Estimated by a model fitted to DFT

tetragonal BaCu2O2(001)/tetragonal PbTiO3(100) was studied in ML-estimated r2SCAN+rVV10, where its work of separation equals 2.5 J/m².
rhombohedral Ga2O3(10-11)/monoclinic MgWO4(010) was studied in ML-estimated r2SCAN+rVV10, where its work of separation equals 0.8 J/m².
I4/mcm V5Si3(101) on P-3m1 BaMg2As2(0001) was studied in ML-estimated r2SCAN+rVV10 (remark: this method failed a lab check: work of separation), where its work of separation equals 1.7 J/m².
hexagonal YCu5(0001)/cubic Laves phase ScNi2(111) was studied in ML-estimated r2SCAN+rVV10, where its work of separation equals 4.2 J/m².
Within ML-estimated r2SCAN+rVV10, Bi(0001) on Ta-ended Ta2N(10−11) (ε-Fe2N structure) (remark: this method has passed no lab check, and failed one on pairs that react) is found to have a work of separation of 2.6 J/m².
Within ML-estimated r2SCAN+rVV10, cubic CdTe(100)/tetragonal Na2HgO2(001) is found to have a work of separation of 0.4 J/m².
Within ML-estimated r2SCAN+rVV10, Cmc21 WP2(010) on R-3m Y2C(10-14) is found to have a work of separation of 2.4 J/m².
cubic TiC(100)/NaCl-type KH(100) was studied in ML-estimated r2SCAN+rVV10 (remark: this method failed a lab check: work of separation), where its work of separation equals 0.4 J/m².